Rough figures, taken from calculations and perturbed at random

When diffusion of interstitial lanthanum in wurtzite zinc(II) oxide [P63mc] (3+ charge state) is calculated with approximate r²SCAN (remark: In r2SCAN a form with the displaced host atom further from the guest, or the host further rearranged, lies up to 0.5 eV below the lowest compact form), the migration barrier (in all three dimensions) is 1.26 eV. When Ni migration by the interstitial mechanism in SiGe [F-43m] (ordered zinc-blende, charge 0) is calculated with approximate r²SCAN, the migration barrier (in all three dimensions) is 0.86 eV. We ran approximate HSE on an Al_Si-B_Si pair in β-carborundum and found that its binding energy (positive if they attract) (Al_Si(-1) + B_Si(0) → Al_Si–B_Si(-1)) is 0.45 eV. When a Si_Al-Zn_Al pair in alpha-aluminium oxide is calculated with approximate HSE (remark: some electrons of Si_Al–Zn_Al(-4) may be the host's own; Si_Al–Zn_Al(-4) may not be converged), the transition level above valence band (-2/-4) is 7.64 eV. We ran approximate HSE on a Na_Sr-Na_Sr pair in tetragonal strontium titanium oxide (remark: sensitive to the host's soft mode; the perfect host can distort, which the reference lacks; the host may rearrange around Na_Sr–Na_Sr(0)) and found that its transition level above valence band (0/-2) is 0.86 eV. We ran approximate r²SCAN on S migration by the interstitial mechanism in InGaZnO4 [P2/m] (ordered crystalline, charge +2) and found that its migration barrier (along [0 1 0]) is 1.07 eV. We ran approximate HSE on a Mg_Hf-Ta_Hf pair in hafnium zirconate [Pc] (an ordered alloy) (remark: the host may rearrange around Mg_Hf–Ta_Hf(+2); the host may rearrange around Mg_Hf(+1); a lower state of Mg_Hf(+1) may be missing) and found that its binding energy (positive if they attract) (Mg_Hf(+1) + Ta_Hf(+1) → Mg_Hf–Ta_Hf(+2)) is -0.1 eV. When an In_Hf-Li_i pair in m-hafnium dioxide is calculated with approximate HSE (remark: some electrons of In_Hf–Li_i(-2) may be the host's own), the transition level above valence band (0/-2) is 5.61 eV. We ran approximate HSE on a Mg_Si-V_N pair in beta-trisilicon tetranitride and found that its binding energy (positive if they attract) (Fermi level at mid-gap) is 2.78 eV. We ran approximate HSE on a C_O-Mg_In pair in c-indium sesquioxide (remark: C_O–Mg_In(+5) may not be converged; C_O–Mg_In(+3) has rearranged away from the named sites) and found that its transition level above valence band (+5/+3) is 1.58 eV. When a N_B-V_B pair in h-boron nitride is calculated with approximate HSE (remark: N_B–v_B(+2) may not be converged; N_B(+2) may not be converged; v_B can rearrange into a lower defect), the binding energy (positive if they attract) (N_B(+2) + v_B(0) → N_B–v_B(+2)) is 3.25 eV. We ran approximate HSE on an Au_Si-Fe_i pair in c-elemental silicon and found that its binding energy (positive if they attract) (Au_Si(-1) + Fe_i(0) → Au_Si–Fe_i(-1)) is 0.89 eV. We ran approximate HSE on an Al_Y-Si_Y pair in cubic yttrium(III) oxide and found that its transition level above valence band (+1/-1) is 4.62 eV. When diffusion of interstitial fluorine in zinc-blende cadmium(II) telluride [F-43m] (1- charge state) is calculated with approximate r²SCAN, the migration barrier (in all three dimensions) is 0.96 eV. When a S_N-S_N pair in 2H-aluminium nitride is calculated with approximate HSE, the transition level above valence band (0/-1) is 5.25 eV. When Ti_Ge in α-quartz germanium oxide is calculated with approximate HSE, the transition level above valence band (+1/0) is 0.18 eV. We ran approximate HSE on an O_F-F_i pair in fluorite calcium difluoride (remark: O_F–F_i(+2) has rearranged away from the named sites; O_F–F_i(+1) has rearranged away from the named sites) and found that its transition level above valence band (+2/+1) is 0.48 eV. We ran approximate HSE on Be on In's site next to a vacancy of In in zinc-blende InP [F-43m] (remark: Be_In–v_In(0) can rearrange into a lower defect; the host may rearrange around Be_In–v_In(0); Be_In–v_In can rearrange into a lower defect; v_In(0) can rearrange into a lower defect; the host may rearrange around v_In(0); v_In can rearrange into a lower defect) and found that its binding energy (positive if they attract) (between neutral defects) is 2 eV. We ran approximate HSE on a C_Ga-V_Ga pair in hexagonal gallium(III) nitride and found that its transition level above valence band (0/-1) is 1.31 eV. We ran approximate HSE on a V_O-H_i pair in monoclinic zirconium oxide (remark: the atom fills the vacancy) and found that its binding energy (positive if they attract) (v_O(+1) + H_i(-1) → v_O–H_i(0)) is 1.48 eV. We ran approximate HSE on a C_As-H_i pair in zinc-blende gallium(III) arsenide [F-43m] and found that its binding energy (positive if they attract) (C_As(-1) + H_i(+1) → C_As–H_i(0)) is 1.2 eV. When a V_Ge-H_i pair in diamond-cubic germanium is calculated with approximate HSE, the binding energy (positive if they attract) (v_Ge(-2) + H_i(-1) → v_Ge–H_i(-3)) is 1.75 eV. When Zr on Sc's site next to a vacancy of O in cubic Sc2O3 [Ia-3] is calculated with approximate HSE, the transition level above valence band (+1/0) is 4.87 eV. When a N_O-Si_Hf pair in hafnium orthosilicate [I41/amd] is calculated with approximate HSE, the binding energy (positive if they attract) (N_O(-1) + Si_Hf(0) → N_O–Si_Hf(-1)) is 0.93 eV. We ran approximate HSE on a Mg_C-Sn_C pair in cubic diamond (carbon) and found that its transition level above valence band (+1/0) is 0.19 eV. When Cl on S's site next to Ta on W's site in 2H-WS2 [P63/mmc] is calculated with approximate HSE, the binding energy (positive if they attract) (Fermi level at mid-gap) is 0.42 eV.